Machine-learning estimates, not calculations

formula	symmetry	system	method	result
w-aluminum nitride	-	defect pair of a P dopant on an Al site and a Hf dopant on an Al site (PAl–HfAl)	ML-predicted HSE06	association energy for neutral pair from neutral constituents (isolated defects minus complex) 1.35 eV
HfO2	Pca21	In on Hf's site next to interstitial C	estimated HSE06	association energy for In(Hf)^- + C(i)^4+ ⇌ (In(Hf)–C(i))^3+ (isolated defects minus complex) 1.24 eV
alpha-gallium nitride	-	defect pair of a Be interstitial and a F dopant on a N site (Be(i)–F(N))	ML-HSE06	association energy for F(N)^2+ + Be(i)^2+ ⇌ (F(N)–Be(i))^4+ (isolated defects minus complex) -1.8 eV
α-alumina	R-3c, #167	defect pair of a H interstitial and a Cd dopant on an Al site (H(i)–Cd(Al))	ML-estimated HSE06	association energy for E_F at midgap (isolated defects minus complex) 0.84 eV